{"formula": "FeGaSi", "sg": "Pnma", "case": "(210) surface", "xc": "ML-r2SCAN meta-GGA", "WF [eV]": 4.5}
{"formula": "BaLa₂Nb₃Ge₃", "sg": "P4/nmm, No. 129", "xc": "ML-r2SCAN meta-GGA", "predicted band gap Eg [eV]": 0.0}
{"formula": "amorphous Zr66Ge31Mg3 oxide", "xc": "ML-r2SCAN with HSE06's shift", "remark": "a learned potential made the glass; this method failed a lab check", "predicted optical gap E_opt from Tauc extrapolation [eV]": 5.2}
{"formula": "film of orthorhombic YGe(010) on hexagonal Na₃As(0001)", "xc": "ML-r2SCAN+rVV10 with HSE06 band edges", "remark": "this method failed a lab check", "n-type Schottky barrier [eV]": -0.4}
{"formula": "Na₃Pb₂ClF₆", "sg": "R3̄c, No. 167", "case": "F vacancy (V_F)", "xc": "ML-HSE06 hybrid DFT", "remark": "further charges may be stable", "(0/1-) acceptor level above the valence band [eV]": 4.4}
{"formula": "Lu₃MgZnCu₃Se₈(110) surface", "sg": "P1̄, No. 2", "case": "from the bulk band edges", "xc": "ML-r2SCAN+rVV10", "E_vac − E_VBM [eV]": 5.0}
{"formula": "Mo3Ge on Si(001), with segregated As", "xc": "ML-r2SCAN meta-GGA", "energy per unit interface area [J/m^2]": 1.2}
{"formula": "Cs3KIr12S20", "sg": "Cmcm", "xc": "ML-HSE06 hybrid DFT", "optical dielectric constant": 7.8}